# Neural-network predictions

ML-r2SCAN with HSE06's shift gives a-Si$_{0.63}$B$_{0.22}$Al$_{0.15}$O$_{0.965}$N$_{0.567}$ (remark: a learned potential made the glass; this method failed a lab check) an estimated Tauc gap of 5.41 eV.
ML-r2SCAN+rVV10 with HSE06 band edges gives the Au(111)/monoclinic tungsten trioxide-structured WO$_3$(010) interface an electron barrier of 0.19 eV.
ML-DFT-r2SCAN predicts that HgTl$_2$S$_4$ (space group I-4) has an electronic permittivity of 8.3.
ML-r2SCAN+rVV10 predicts that Ag$_2$NPO$_4$ (space group P1) (remark: without LO-TO splitting) has a highest zone-center phonon frequency of 1472 cm-1.
ML-r2SCAN+rVV10 gives amorphous C80Al20 oxide (remark: a learned potential made the glass) a density of 2.63 g/cm³.
ML-DFT-r2SCAN predicts that NdAl5Sn3BiAs3O18 (space group R3m) (at 300 K) has an isotopically pure lattice thermal conductivity of 3.19 W/(m K).
ML-DFT-r2SCAN gives the (010) face of HgIn$_2$Se$_2$ (space group Ibam) a work function of 4.38 eV.
ML-r2SCAN+D4 gives YS$_3$ (space group Cmcm) a bulk modulus of 51.5 GPa.
ML-r2SCAN with HSE06 band edges gives Li at the Ca position (Li$_\text{Ca}$) in Sr$_6$CaZr(BO$_3$)$_6$ (space group R-3) (under the most favorable growth conditions for the defect) (remark: further charges may be stable) a formation energy with Fermi level in mid gap of 0.24 eV.
ML-r2SCAN+rVV10 predicts that MgFeTe$_2$ (space group P-4m2) (remark: without LO-TO splitting) has a highest zone-center phonon frequency of 264 cm-1.
ML-DFT-HSE06 gives Ba3Ta6O11 (space group P-3m1) an estimated band gap of 0.87 eV.
ML-DFT-r2SCAN predicts that the (10-12) face of NiSn (space group P-62m) has a surface energy of 1.25 J/m2.
ML-DFT-r2SCAN predicts that CeScNbNi (space group Cmmm) has an estimated band gap of 0.00 eV.
ML-HSE06 with spin–orbit coupling gives the GaAs$_{1-x}$P$_x$ (x = 0.8125)–AlP heterointerface, coherently strained to (001)-oriented ZnTe (remark: this method failed a lab check) a hole barrier from the first layer into the second of 0.60 eV.
ML-r2SCAN+rVV10 predicts that amorphous 14.9Al$_2$O$_3$–28.7GeO$_2$–28.7ZnO–27.6BaO (mol%) (remark: a learned potential made the glass) has a formation energy of -2.47 eV/atom.
ML-DFT-HSE06 predicts that amorphous 53.4Al$_2$O$_3$–16.1Y$_2$O$_3$–30.5SiO$_2$ (mol%) (remark: a learned potential made the glass) has an estimated gap with tail states of 5.44 eV.